Values estimated by a neural network for real and hypothetical materials (not first-principles results):

intermetallic Rh4MgIn3 (P4/mmm)
functional: ML-r²SCAN
net magnetic moment: 0.000 μB/atom

S3Sb2 (R-3m)
functional: ML-HSE06+D3
net magnetic moment: 0.000 μB/atom